Crystal; Space group; Method; Solar absorptance αs (opaque) [%]
Ba2Ni2Ir; Immm; ML-r2SCAN; 49